## AgRbSb₂Te₄ (I4̄, #82), tellurium vacancy, in the growth that favours it most
ML-r2SCAN+rVV10 with HSE06 band edges results
remark: further charges may be stable
formation energy (charge 0, Fermi level at VBM): 1.18 eV

## PdS (P42/mmc)
ML-r2SCAN results
largest phonon band gap: 46 cm⁻¹

## CaIr₂Ge₂ (I4/mmm, #139)
ML-r2SCAN results
maximum phonon frequency: 282 cm⁻¹

## Al6Cd3Te12W2Se6 (P-1)
ML-r2SCAN+rVV10 results
speed of longitudinal sound waves: 2.69 km/s